AlN0.5P0.375Sb0.125/InAs on In0.75Al0.25As(001)
functional: ML-HSE06 + spin-orbit coupling
remark: this method failed a lab check
hole barrier from the first layer into the second: -0.3 eV

Al$_{12}$In$_{8}$As$_{5}$P$_{15}$ (110) (space group Pmn2$_{1}$)
functional: ML-DFT-r2SCAN
ionization potential: 5.6 eV

Zn$_{2}$SeTe (space group P$\bar{4}$m2), neutral Vac$_{\mathrm{Se}}$ defect, in the selenium-rich limit
functional: ML-r2SCAN+rVV10
formation energy: 3.8 eV

a-Al-Si-Sc-O (cation ratio Al:Si:Sc = 53:25:22)
functional: an ML model of a learned potential
density: 2.9 g/cm³

CaCu$_{2}$S$_{2}$ (space group Pnma), Cu$_{\mathrm{i}}$ defect
functional: ML-DFT-HSE06
remark: further charges may be stable
transition level above valence band (+1/0): 2.1 eV

MgAu11Sn (space group C2/m)
functional: ML-DFT-r2SCAN
plasma frequency: 5.9 eV

CrSi$_{3}$ (11$\bar{2}$0) (space group P$\bar{3}$m1)
functional: ML-DFT-r2SCAN
surface energy: 1.5 J/m2

Ta44PdB90 (space group C2/m)
functional: ML-DFT-r2SCAN
formation energy: -0.7 eV/atom

Sc6TeSe3S2 (space group C2/m)
functional: ML-DFT-r2SCAN
predicted band gap: 0.0 eV

Ca$_{2}$GeSi (10$\bar{1}$) (space group P2$_{1}$/m)
functional: ML-DFT-r2SCAN
work function: 2.1 eV

ML SnSe/Al(110) interface
functional: ML-r2SCAN+rVV10
unrelaxed work of separation: 1.0 J/m²

BeAl$_{2}$O$_{4}$(100) covered by K(110)
functional: ML-r2SCAN+rVV10
remark: this method failed a lab check
work of separation: 1.0 J/m²

amorphous Ga20Si21Te37Se22
functional: ML-r2SCAN+rVV10
remark: a learned potential made the glass
formation energy: -0.2 eV/atom

amorphous Ge28Se62Te10
functional: ML-DFT-HSE06
remark: a learned potential made the glass
predicted gap without tail states: 2.1 eV

MgSiN$_{2}$(100) covered by Mo(110)
functional: ML-r2SCAN+rVV10 with HSE06 band edges
electron barrier: 2.8 eV

Mg4Nb2O9 (space group P-3c1), Ti on Nb's site
functional: ML-DFT-HSE06
remark: further charges may be stable
transition level above valence band (+1/0): 0.7 eV